{"compound": "amorphous Zr–Te–Se (15 at.% Zr, 11 at.% Te and 74 at.% Se)", "method": "ML-r2SCAN+rVV10", "remark": "a learned potential made the glass", "formation energy relative to the pure elements [eV/atom]": -0.36}
{"compound": "Mg3Co2O4Cl2", "space_group": "I4/mmm", "method": "ML-r2SCAN+U and HSE06", "static k value": 9.7}
{"compound": "bilayer Nb2NiS6", "method": "ML-r2SCAN+rVV10", "remark": "this method failed a lab check", "ideal work of separation [J/m^2]": 0.340}
{"compound": "ordered InTe0.5S2.5", "space_group": "Ima2, orthorhombic", "method": "ML-r2SCAN+rVV10", "remark": "without LO-TO splitting", "highest-frequency Γ mode without LO–TO splitting [cm-1]": 383}
{"compound": "film of Sb2Se3(101) on NaYS2(10-14)", "method": "ML-r2SCAN+rVV10 with HSE06 band edges", "barrier height for holes going from the film to the substrate [eV]": 0.30}
{"compound": "film of AlP(100) on Ge3As4(0001) [P6_3/m]", "method": "ML-r2SCAN+rVV10 with HSE06 band edges", "barrier height for holes going from the film to the substrate [eV]": -1.15}
{"compound": "Cu6CoO8", "space_group": "Fm-3m", "method": "ML-r2SCAN+U", "unscreened plasma frequency [eV]": 1.27}
{"compound": "BaHfGe3O9", "space_group": "P-6c2, hexagonal", "system": "manganese at the hafnium position", "method": "ML-HSE", "remark": "further charges may be stable", "ε(+/0) − Ev [eV]": 0.30}
{"compound": "Tm2ZrTa4AlC5", "space_group": "P4mm, tetragonal", "system": "(100)-oriented surface", "method": "ML-r²SCAN", "surface energy [J/m^2]": 2.07}
{"compound": "amorphous Sn50Hf50 oxide", "method": "ML-r2SCAN+rVV10", "remark": "a learned potential made the glass", "density (d) [g/cm³]": 7.98}
{"compound": "LiBaYSi2O7", "space_group": "P2_1/c, monoclinic", "system": "missing lithium atom", "method": "ML-r2SCAN with HSE06 band edges", "remark": "further charges may be stable", "ε(0/-) − Ev [eV]": 1.53}
{"compound": "Al2O3/largely disordered IrTi interface", "method": "ML-r²SCAN", "remark": "a learned potential made the glass", "work per unit area to separate the interface without relaxation [J/m^2]": 3.75}
{"compound": "ZrB2 (zirconium diboride)", "space_group": "P6/mmm, hexagonal", "method": "ML-r²SCAN", "bulk modulus B [GPa]": 246}
{"compound": "ZnS", "space_group": "F-43m", "system": "(110) surface", "method": "ML-RPBE", "RPBE ΔE_ads(*C) [eV]": 4.80}
{"compound": "film of YVO4(100) on MgSe2(100)", "method": "ML-r2SCAN+rVV10 with HSE06 band edges", "barrier height for holes going from the film to the substrate [eV]": -3.28}
{"compound": "amorphous tellurium zirconium oxide (Zr/(Te+Zr) = 0.28)", "method": "ML-r²SCAN", "remark": "a learned potential made the glass", "εs": 19.1}
{"compound": "scandium cobalt silicide Sc3Co2Si4", "space_group": "C2/m, monoclinic", "system": "(11-1)-oriented surface", "method": "ML-RPBE", "RPBE adsorption energy of OH [eV]": -1.57}
{"compound": "TiRuGe", "space_group": "Pmma", "system": "(001) surface", "method": "an ML model of the study of adsorption in HSE06+D4 (starting from r2SCAN's structures)", "adsorption energy of oxygen from HSE06 with the D4 dispersion correction [eV]": -0.95}
{"compound": "protactinium tantalum oxide PaTaO5", "space_group": "C2/c, monoclinic", "system": "interstitial silver", "method": "an ML model of the study of a defect (r2SCAN, against HSE06's band edges, with one trapped carrier's self-interaction removed)", "remark": "further charges may be stable", "mid-gap defect formation energy in the most favourable chemical-potential limit [eV]": 1.29}
{"compound": "CaIrSn intermetallic", "space_group": "P4/nmm, tetragonal", "method": "ML-r²SCAN", "predicted band-gap energy [eV]": 0.00}
{"compound": "MgSnP2O7", "space_group": "P-1, triclinic", "system": "(11-1)-oriented surface", "method": "ML-r²SCAN", "surface energy [J/m^2]": 0.43}
{"compound": "silver magnesium aluminum selenide AgMg2AlSe4", "space_group": "I-42m, tetragonal", "system": "titanium at the aluminum position", "method": "ML-HSE", "remark": "further charges may be stable", "ε(0/-) − Ev [eV]": 2.66}
{"compound": "P-3m1 MgI2(01-11) on Pmc21 AlInN2(100) [wurtzite (11-20)]", "method": "ML-r2SCAN+rVV10 with HSE06 band edges", "barrier height for holes going from the film to the substrate [eV]": -0.30}
{"compound": "amorphous Ta50Sb26Zr14Si10 oxide", "method": "ML-r2SCAN+rVV10", "remark": "a learned potential made the glass", "Young's modulus of elasticity [GPa]": 90}